Estimates, from a fitted model

Columns: ML-estimated formation enthalpy [eV/atom]; ML-estimated Debye characteristic temperature [K]; ML-estimated hardness [GPa]; ML-estimated temperature of fusion [K]; ML-estimated Youngs modulus [GPa]
GdAl$_{0.3}$Au$_{2.7}$ (Pm-3m) | -0.69 175 2.79 1574 86
Ge$_2$I$_2$O | -0.67 147 1.34 648 23.3
BiS$_{0.09}$Se$_{0.91}$I | -0.36 127 0.72 810 28.6
Ti$_5$Mg$_3$ (P4/ncc) | 0.01 408 1.91 1330 100
Rb2ZrBr6 | -1.91 136 0.69 1013 18.1
BaTa$_2$F$_{12}$ | -3.57 215 2.13 629 35.9
ClEu$_3$O$_4$ | -3.31 315 5.6 2035 121
YAl$_4$Fe (Cmcm) | -0.43 504 6.2 1454 170
CsC$_3$ | 0.11 169 2.31 1041 22.7
Bi$_{41}$Rh$_8$ | -0.08 111 1.18 645 36.8
LiAsH$_2$O$_3$ | -1.44 322 1.95 579 34.3
Rh$_2$NbGa | -0.63 323 7.1 1874 227
CdBi | 0.01 119 0.80 454 35.5
Y$_3$Sb$_5$O$_{12}$ | -2.43 330 4.69 1345 86
CuNi$_6$ | -0.04 446 1.66 1553 204
Er1 H3 | -0.62 424 6.9 1383 135
FeH$_8$Br$_2$O$_4$ | -1.00 276 1.18 524 27.9
HfTi$_{12}$O$_{22}$ | -3.26 606 10.8 2003 200
Co$_4$CeC$_3$ | -0.22 466 10.3 1629 221
KH2BrO | -1.41 218 0.488 573 21.2
NaHoCl$_4$ (P-6) | -2.44 202 0.67 847 27.3
Co2OGe | -0.68 404 6.9 1310 186
Fe7Pb2 | 0.16 258 3.06 1326 115
I$_2$O$_7$ (C2/c) | -0.15 271 3.18 483 57